Machine-learning estimates, not calculations

| compound | method | remark | result |
|---|---|---|---|
| YMg(110)/AgScO2(01-12) stack | ML-r²SCAN+rVV10 | this method failed a lab check: work of separation | separation work 2.5 J m⁻² |
| BaZnO2(01-12)/CdSiAs2(101) stack | ML-r²SCAN+rVV10 | - | separation work 0.7 J m⁻² |
| P-4m2 AlInAs2(001) [zincblende (100)] on P-4m2 InGaP2(100) [zincblende (110)] | ML-r²SCAN+rVV10 | - | separation work 0.9 J m⁻² |
| CrSb(10-10)/HfSi2(021) stack | ML-r²SCAN+rVV10 | - | separation work 2 J m⁻² |
| Sc5Si3(0001)/trigonal La2O3(0001) stack | ML-r²SCAN+rVV10 | this method failed a lab check: work of separation | separation work 1.5 J m⁻² |
| S-terminated Ti2SC(0001) with a Rh(111) overlayer | ML-r²SCAN+rVV10 | this method has passed no lab check, and failed one on pairs that react | ideal work of separation (W_sep) 2.3 J m⁻² |
| HfN(100)/Bi4Te3(01-15) stack | ML-r²SCAN+rVV10 | this method failed a lab check: work of separation | separation work 1.4 J m⁻² |
| AlAs(100)/BaWO4(001) stack | ML-r²SCAN+rVV10 | - | separation work 1.2 J m⁻² |
| Ti(0001)/Pt3Si(10-1) stack | ML-r²SCAN+rVV10 | - | separation work 5.1 J m⁻² |
| CuGaSe2(101)/AlAs(110) stack | ML-r²SCAN+rVV10 | - | separation work 0.7 J m⁻² |
| Y4C5(100)/Ir3Si(110) stack | ML-r²SCAN+rVV10 | - | separation work 3.2 J m⁻² |
| Zr(0001)/YH2(111) stack | ML-r²SCAN+rVV10 | - | separation work 2.2 J m⁻² |
| Si-terminated Mo5Si3(110) with a Bi(0001) overlayer | ML-r²SCAN+rVV10 | this method has passed no lab check, and failed one on pairs that react | ideal work of separation (W_sep) 0.8 J m⁻² |
| Cd(10-10)/Au(110) stack | ML-r²SCAN+rVV10 | - | separation work 2.2 J m⁻² |
| Fm-3m NdSb(100) on P63/mmc MoS2(0001) | ML-r²SCAN+rVV10 | this method failed a lab check: work of separation | separation work 0.4 J m⁻² |
| C2/m CuAl(001) on P4/nmm SrTiN2(001) | ML-r²SCAN+rVV10 | this method failed a lab check: work of separation | separation work 1.3 J m⁻² |
| MoB(001)/LaMg(100) stack | ML-r²SCAN+rVV10 | - | separation work 2.9 J m⁻² |
| IrGe4(10-10)/TiTc(100) stack | ML-r²SCAN+rVV10 | - | separation work 4.2 J m⁻² |
| Co2MnAl(110)/Nb2GaC(0001) stack | ML-r²SCAN+rVV10 | - | separation work 4.8 J m⁻² |
| Fm-3m Th(111) on P63mc PbI2(0001) [4H polytype] | ML-r²SCAN+rVV10 | this method failed a lab check: work of separation | separation work 0.8 J m⁻² |
| B-terminated Ta2B(001) with a Ni(111) overlayer | ML-r²SCAN+rVV10 | this method has passed no lab check, and failed one on pairs that react | ideal work of separation (W_sep) 4.8 J m⁻² |
| Ti8C5(01-12)/CaTe(100) stack | ML-r²SCAN+rVV10 | this method failed a lab check: work of separation | separation work 1 J m⁻² |
| BaNbO3(100)/Ni3P(110) stack | ML-r²SCAN+rVV10 | - | separation work 1.9 J m⁻² |
| O-terminated PtCoO2(01−11) with a Pt(001) overlayer | ML-r²SCAN+rVV10 | this method has passed no lab check, and failed one on pairs that react | ideal work of separation (W_sep) 2.3 J m⁻² |
| FeNi(101)/hexagonal CdSe(0001)A stack | ML-r²SCAN+rVV10 | this method failed a lab check: work of separation | separation work 1.5 J m⁻² |
| Ti5Te4(110)/BaGeF6(10-10) stack | ML-r²SCAN+rVV10 | this method failed a lab check: work of separation | separation work 0.4 J m⁻² |
| YRh2(100)/trigonal La2O3(01-11) stack | ML-r²SCAN+rVV10 | this method failed a lab check: work of separation | separation work 1.5 J m⁻² |
| P4/mmm PdHg(110) on P6/mmm MgB2(10-10) | ML-r²SCAN+rVV10 | - | separation work 2.3 J m⁻² |
| Cu2CdSiTe4(001)/NaBr(100) stack | ML-r²SCAN+rVV10 | - | separation work 0.3 J m⁻² |
| TaP(103)/CaWO4(112) stack | ML-r²SCAN+rVV10 | this method failed a lab check: work of separation | separation work 0.9 J m⁻² |
| Na2HgO2(001)/SnO2(101) stack | ML-r²SCAN+rVV10 | - | separation work 0.5 J m⁻² |
| P63/m Nb3Te4(10-10) on I-42d CuInSe2(103) | ML-r²SCAN+rVV10 | this method failed a lab check: work of separation | separation work 1.1 J m⁻² |